ML-r2SCAN predicts that PtGaSb (space group F$\bar{4}$3m) has a modulus of rigidity of 20 GPa.